ML estimates for possibly hypothetical materials (not simulated directly):

ML-r²SCAN+rVV10 with HSE06 band edges gives monolayer BiOBr on PtTe (remark: this method failed a lab check) an electron barrier of -0.04 eV.
ML-r²SCAN+rVV10 with HSE06 band edges gives a VSe2 contact to h-BN monolayer (remark: this method failed a lab check) an electron barrier of 3.90 eV.